Neural-network predictions for materials that may not exist

When Ag2MgS4Si in I-4, tetragonal is calculated with ML-r2SCAN meta-GGA, the ion-clamped dielectric constant (r²SCAN) is 5.25. When Ca2Mn9Nb in P4/mmm, tetragonal is calculated with ML-r2SCAN meta-GGA, the predicted bandgap is 0.00 eV. We ran ML-HSE06 with spin–orbit coupling on the HgCdSe (Hg fraction 0.3125)/Zn0.1875Cd0.8125Se0.375Te0.625 heterojunction (substrate: AlAs0.375Sb0.625(001)) (remark: this method failed a lab check) and found that its ΔEv (first layer relative to the second layer) is -0.50 eV. We ran ML-r2SCAN meta-GGA on Au2O3 in Fdd2 and found that its hole eff. mass is 2.87 mₑ. We ran ML-r2SCAN meta-GGA on MgNi2Sr in Pmma, orthorhombic and found that its predicted bandgap is 0.00 eV. We ran ML-r²SCAN+rVV10 with HSE06 band edges on the trigonal GeO2 (10-10)/rhombohedral RbSmO2 (10-14) interface (remark: 4f levels left out) and found that its ΔEv (film relative to the substrate) is -1.98 eV. When a neutral vacant Ge site in AsFeGe2 in R3m, rhombohedral (Ge-rich limit) is calculated with ML-r2SCAN meta-GGA, the defect formation enthalpy ΔHf is 0.60 eV. When Ru4OP2 in Pnma is calculated with ML-r2SCAN meta-GGA, the formation energy is -0.61 eV per atom. We ran ML-r²SCAN+rVV10 on C17H16ClNO2 in P-1, triclinic and found that its predicted bandgap is 2.89 eV. We ran ML-HSE06 with spin–orbit coupling on the ZnSTe (Te fraction 0.6875)/InAlAs (In fraction 0.875) heterojunction (substrate: InP(110)) (remark: this method failed a lab check) and found that its ΔEv (first layer relative to the second layer) is -0.37 eV. When the trigonal CaMg2As2 (0001)/rhombohedral Ga2O3 (0001) interface is calculated with ML-r²SCAN+rVV10 with HSE06 band edges, the ΔEv (film relative to the substrate) is 3.68 eV. When the (10-11) surface of AgBa2BrO2 in R-3m, rhombohedral is calculated with ML-r2SCAN meta-GGA, the ionization potential is 4.35 eV. We ran ML-r²SCAN+rVV10 on a neutral vacant Ba site in AlBa2S4 in P-1, triclinic (Ba-rich limit) and found that its defect formation enthalpy ΔHf is 7.20 eV. We ran ML-r²SCAN+rVV10 on Ba6Cs9Np3S20 in R3, rhombohedral and found that its electron band mass is 14.8 mₑ. We ran ML-r2SCAN meta-GGA on SSe5Y6 in C2/m, monoclinic and found that its predicted bandgap is 0.00 eV. When a C atom occupying an O lattice site in O3SnSr in Pnma, orthorhombic is calculated with ML-r²SCAN with HSE06 band edges (remark: further charges may be stable), the charge-state transition level (1+/0) referenced to the VBM is 2.84 eV.